Estimates from a network trained on simulations for materials that may not exist (not calculations).

Crystal	Functional	Remark	Ideal work of separation (W_sep) [J/m2]
Ru(0001) on WB(112) (α-MoB structure)	ML-r2SCAN+rVV10	this method failed a lab check	5.0
BaO-terminated BaZrO3(001) covered by La(111)	ML-r2SCAN+rVV10	this method failed a lab check	1.0